Within ML-r2SCAN meta-GGA, a dilute Sr dopant in cubic iridium (Ir) (space group Fm-3m) is found to have a solution enthalpy referenced to the pure solute element of 3.53 eV.
Within ML-r2SCAN meta-GGA, a neutral Si vacancy in Al4Si3 (space group Pmma) (Si-rich) is found to have a formation enthalpy of 1.58 eV.
A (103)-oriented surface of tetragonal scandium aluminum nitride (Sc3Al2N2) (space group I4/mmm) was studied in ML-RPBE, where its H adsorption energy (RPBE) equals -0.70 eV.
crystalline IrW on top of HfO2 was studied in ML-r2SCAN meta-GGA (remark: a learned potential made the glass), where its work per unit area to separate the interface without relaxation equals 2.91 J/m2.
Within ML-r2SCAN+rVV10, Bi(0001) (R-3m)/ScAl3(111) (Pm-3m) (remark: this method failed a lab check) is found to have a separation work of 0.84 J/m2.
Ag and Rh on each other's sites in RhAg3 (space group Pm-3m) (charge: 0) was studied in ML-r2SCAN meta-GGA, where its site-exchange energy for two neighboring atoms equals -0.15 eV.
Within an ML model of a dielectric-dependent hybrid + SOC, the junction between K0.5Ag0.5TaO3 and LaGaO3, (001) orientation, at the in-plane lattice constant of SrTiO3 (remark: this method failed a lab check) is found to have an electron barrier from the first layer into the second layer of 1.90 eV.
Within ML-r2SCAN meta-GGA, SeNi5 (space group F-43m) is found to have an estimated band gap of 0.00 eV.
Within ML-r2SCAN meta-GGA, ZrIn31O32 (space group I4mm) is found to have a bulk modulus K of 85 GPa.
SrBiY2O6 (space group R3) was studied in ML-r2SCAN meta-GGA, where its average electron effective mass equals 5.7 m0.
cubic Ni2NbGa intermetallic (space group Fm-3m) was studied in ML-r2SCAN+rVV10, where its shear modulus equals 47.8 GPa.
Within ML-r2SCAN meta-GGA, orthorhombic sodium indium vanadium oxide (Na3InV2O8) (space group Pnnm) is found to have a bulk modulus K of 66 GPa.
Within ML-r2SCAN meta-GGA, amorphous Nb80Al10Ga6Zn4 oxide (remark: a learned potential made the glass) is found to have a static relative permittivity εr of 19.9.
monoclinic sodium hafnium nitride (Na8Hf7N12) (space group C2/m) was studied in ML-r2SCAN meta-GGA, where its bulk modulus K equals 112 GPa.
Within ML-RPBE, a (100)-oriented surface of monoclinic Pd6ScSn11 intermetallic (space group Cm) is found to have an OH adsorption energy using the revised PBE functional of Hammer, Hansen and Nørskov of -0.55 eV.
Within ML-r2SCAN meta-GGA, tetragonal Zr4Co4Si4Ir18Rh3 (space group P4/nmm) is found to have a formation energy from the elements of -0.59 eV per atom.
amorphous silicon zirconium oxynitride (Si0.71Zr0.29O1.607N0.262) was studied in ML-r2SCAN+rVV10 (remark: a learned potential made the glass), where its Young's modulus equals 91 GPa.
Within ML-r2SCAN meta-GGA, tetragonal Ni3Hf2 intermetallic (space group I4/mmm) is found to have an estimated band gap of 0.00 eV.
amorphous germanium hafnium tantalum oxynitride (Ge0.65Hf0.21Ta0.14O1.19N0.586) was studied in ML-HSE06 hybrid DFT (remark: a learned potential made the glass), where its estimated band gap (tail states included) equals 3.50 eV.
Within ML-HSE06 + SOC, the junction between InAs and Zn0.5Cd0.5S0.1875Se0.375Te0.4375, (001) orientation, at the in-plane lattice constant of In0.125Al0.875Sb (remark: this method failed a lab check) is found to have an electron barrier from the first layer into the second layer of 0.78 eV.
Within ML-r2SCAN+rVV10, Ru2ZnSn (space group P4/mmm) is found to have an estimated band gap of 0.00 eV.
monoclinic Se8Te (space group P2/c) was studied in ML-r2SCAN+rVV10, where its shear modulus equals 9.5 GPa.
Within ML-r2SCAN+rVV10 with HSE06 band edges, a film of Rb2P3(111) (Fmmm) on TmOI(001) (P4/nmm) (remark: 4f levels left out) is found to have a hole barrier from the film into the substrate of 3.35 eV.
Within ML-r2SCAN meta-GGA, rhombohedral zirconium iron silicide (Zr4Fe7Si) (space group R-3m) is found to have a shear modulus of 90 GPa.
triclinic Cu2MnGeO4 (space group P-1) was studied in ML-r2SCAN meta-GGA (remark: without LO-TO splitting), where its highest Γ-point phonon frequency equals 739 cm^-1.
Sr0.5Ca0.5HfO3/Ba0.5Ca0.5Sn0.25Ge0.75O3 on SrTiO3(001) was studied in an ML model of a dielectric-dependent hybrid + SOC (remark: this method failed a lab check), where its electron barrier from the first layer into the second layer equals -3.58 eV.
amorphous Sn47Sc35Bi18 oxynitride with 50% N was studied in ML-r2SCAN meta-GGA (remark: a learned potential made the glass), where its static relative permittivity εr equals 23.5.
tetragonal Rb2Np2Pt2Se3S3 (space group I-4) was studied in ML-r2SCAN, from the Fermi surface, where its average plasma frequency equals 1.16 eV.
a film of Ni3Sn4 on Si(111), with segregated Se was studied in ML-r2SCAN meta-GGA, where its interfacial energy σ equals 0.47 J/m2.
Within ML-r2SCAN+rVV10 with HSE06 band edges, YOF(0001) covered by Ba(110) is found to have a ΦBn of 0.95 eV.
Within ML-r2SCAN meta-GGA, a (101)-oriented surface of orthorhombic tantalum zinc gallium oxide (Ta5ZnGaO15) (space group Cmcm) (from the bulk band edges) is found to have an ionization potential (IP) of 7.69 eV.
Within ML-r2SCAN+rVV10, the (-111) surface of In2Hg4Te4S5 (space group P1) is found to have a surface formation energy of 0.35 J/m2.